Surrogate-model predictions

C (Fd-3m), Mo migration by the interstitial mechanism, diamond-cubic, charge +2 | ML-predicted HSE | migration barrier: 3.38 eV
ordered zinc blende In0.5Ga0.5As (#115), diffusion of interstitial strontium, +2 charge state | ML-estimated r²SCAN | migration barrier: 1.24 eV
monoclinic zirconium oxide, niobium-lutetium pair (Nb(Zr)–Lu(Zr)) | ML-predicted HSE (remark: shallow levels aren't counted) | transition level above valence band (0/-1): 4.01 eV
polar orthorhombic hafnium dioxide (#29), diffusion of interstitial iron, +3 charge state | ML-estimated HSE | migration barrier: 2.82 eV